{"formula": "InGaAs (In content 43.75%)/In0.1875Al0.8125As0.75Sb0.25 (substrate: AlAs0.375Sb0.625(001))", "xc": "ML-HSE06 + SOC", "remark": "this method failed a lab check", "valence band offset ΔE_v (positive if lower in In0.1875Al0.8125As0.75Sb0.25) [eV]": 0.18}
{"formula": "hafnium thorium carbide (Hf4Th2C5)", "sg": "C2/m", "xc": "ML-PBEsol", "shear modulus [GPa]": 115}